# Values estimated by a neural network for materials that may not exist (not first-principles results)

We ran ML-r2SCAN meta-GGA on Co$_5$Si$_4$ (space group P4/mmm) and found that its vibrational free energy (298 K) is 20 meV/atom.
We ran ML-r2SCAN meta-GGA on LiIn3Ag2Sb4S13 (space group R-3m) and found that its vibrational free energy (298 K) is -28 meV/atom.
We ran ML-r2SCAN meta-GGA on Sr$_4$YPt$_3$O$_{12}$ (space group R3m) and found that its vibrational free energy (298 K) is 23 meV/atom.
We ran ML-r2SCAN+rVV10 on Ba2GdSiS3 (space group Pc) and found that its vibrational free energy (298 K) is -28 meV/atom.
When Mg$_{35}$Ge$_3$Ir$_2$Se$_7$ (space group Immm) is calculated with ML-r2SCAN+rVV10, the vibrational free energy (298 K) is -12 meV/atom.
When Mn$_7$As$_8$ (space group Fm$\bar{3}$m) is calculated with ML-r2SCAN+rVV10, the vibrational free energy (298 K) is -24 meV/atom.
We ran ML-r2SCAN meta-GGA on ZnSrVO$_4$F (space group C2/c) and found that its vibrational free energy (298 K) is 28 meV/atom.
When Nd$_2$O$_2$Se (space group P$\bar{3}$m1) is calculated with ML-r2SCAN meta-GGA, the vibrational free energy (298 K) is 2 meV/atom.
When Mn(ClO3)2 (space group Pa-3) is calculated with ML-r2SCAN meta-GGA, the vibrational free energy (298 K) is 49 meV/atom.
When CaGa$_2$(P$_2$O$_7$)$_2$ (space group P$\bar{1}$) is calculated with ML-r2SCAN meta-GGA, the vibrational free energy (298 K) is 76 meV/atom.
We ran ML-r2SCAN+rVV10 on Sc(OH)2Br (space group P21/m) and found that its vibrational free energy (298 K) is 114 meV/atom.
We ran ML-r2SCAN meta-GGA on YGa$_2$Si$_2$ (space group I4/mmm) and found that its vibrational free energy (298 K) is -18 meV/atom.
We ran ML-r2SCAN+U on CsFeF$_4$ (space group Cmc2$_1$) and found that its vibrational free energy (298 K) is -5 meV/atom.
We ran ML-r2SCAN+rVV10 on CrPSe4 (space group C2/m) and found that its vibrational free energy (298 K) is -17 meV/atom.
When Nd$_4$HfMg$_2$TiO$_{12}$ (space group P$\bar{3}$) is calculated with ML-r2SCAN meta-GGA, the vibrational free energy (298 K) is 33 meV/atom.
We ran ML-r2SCAN meta-GGA on NaLi$_3$Mo$_4$O$_{12}$F$_4$ (space group Pc) and found that its vibrational free energy (298 K) is 41 meV/atom.
We ran ML-r2SCAN+rVV10 on BeBr$_2$ (space group I4$_1$/acd) and found that its vibrational free energy (298 K) is -16 meV/atom.
We ran ML-r2SCAN+rVV10 on RaUCuTe$_3$ (space group Pmmn) and found that its vibrational free energy (298 K) is -71 meV/atom.
When MnFeP4O12 (space group C2/c) is calculated with ML-r2SCAN+U, the vibrational free energy (298 K) is 73 meV/atom.
We ran ML-r2SCAN meta-GGA on Hf$_5$Al$_2$H$_3$ (space group P4mm) and found that its vibrational free energy (298 K) is 38 meV/atom.
When BeB$_2$C$_2$ (space group P$\bar{4}$2$_1$m) is calculated with ML-r2SCAN meta-GGA, the vibrational free energy (298 K) is 132 meV/atom.
When NaLi$_2$PO$_4$ (space group Pmn2$_1$) is calculated with ML-r2SCAN meta-GGA, the vibrational free energy (298 K) is 66 meV/atom.
When CeAs (space group Fm-3m) is calculated with ML-r2SCAN meta-GGA, the vibrational free energy (298 K) is -42 meV/atom.
When HgAs$_2$O$_6$ (space group P$\bar{3}$1m) is calculated with ML-r2SCAN meta-GGA, the vibrational free energy (298 K) is 51 meV/atom.
When Bi$_2$Pb$_3$Se$_6$ (space group R$\bar{3}$m) is calculated with ML-r2SCAN+rVV10, the vibrational free energy (298 K) is -70 meV/atom.
We ran ML-r2SCAN meta-GGA on Li$_2$SnTi$_3$O$_9$ (space group P6$_3$/m) and found that its vibrational free energy (298 K) is 50 meV/atom.
We ran ML-r2SCAN meta-GGA on Y3Sb5O12 (space group P-3) and found that its vibrational free energy (298 K) is 23 meV/atom.
We ran ML-r2SCAN meta-GGA on RbMnSb (space group P4/nmm) and found that its vibrational free energy (298 K) is -57 meV/atom.
When Ra2P2Se6 (space group R-3) is calculated with ML-r2SCAN+rVV10, the vibrational free energy (298 K) is -42 meV/atom.
When Ca$_2$NbTiO$_6$ (space group I4/m) is calculated with ML-r2SCAN+U, the vibrational free energy (298 K) is 36 meV/atom.
We ran ML-r2SCAN meta-GGA on Sr3CoNbN4 (space group Pnna) and found that its vibrational free energy (298 K) is 14 meV/atom.
When LiBF$_4$ (space group Cmcm) is calculated with ML-r2SCAN meta-GGA, the vibrational free energy (298 K) is 54 meV/atom.